Formula	Symmetry	Theory	Remark	Result
Y2TeO6	P321, trigonal	ML-r2SCAN	-	predicted bandgap 4.0 eV
CrSi–Si(001) interface, with interfacial N	-	ML-r2SCAN with HSE06 band edges	this method failed a lab check	ΦBn 0.6 eV
BaGd2F8	C2/m, monoclinic	ML-r2SCAN	-	electronic part of the relative permittivity (εel) 2.5
film of BaMoO3(111) on ZnO(11-20)	-	ML-r2SCAN+rVV10	this method failed a lab check	work per unit area to separate the interface into two free surfaces 2.4 J m-2
double-layer GaTe	-	ML-r2SCAN+rVV10	this method failed a lab check	energy per unit area required to separate the layers 0.23 J m-2
Ge/In0.6875Ga0.3125P, pseudomorphic on InP(001)	-	ML-HSE06 + spin-orbit coupling	this method failed a lab check	conduction band offset ΔEc (positive if lower in Ge) 0.3 eV
Sn(100) coating on scheelite-structured CaWO4(112)	-	ML-r2SCAN+rVV10	this method failed a lab check	reversible work per unit area to separate the interface into two free surfaces 0.4 J m-2
(170) Bi5Cr4B2 surface	Cmmm, orthorhombic	ML-r2SCAN	-	electron work function 4.2 eV
Ag2CdSiTe4	I-42m, tetragonal	ML-r2SCAN	-	orientation-averaged linear expansion coefficient α(300 K) 7 ppm/K
crystalline Ag3Ni on amorphous Al2O3	-	ML-r2SCAN	a learned potential made the glass; this method failed a lab check	effective work function 4.5 eV
non-crystalline Te51Ge31Si18	-	ML-r2SCAN+rVV10	a learned potential made the glass	Young's modulus (Y) 28 GPa
Ra2NdTaO6	C2/m, monoclinic	ML-r2SCAN	-	conduction-band effective mass 0.6 m_e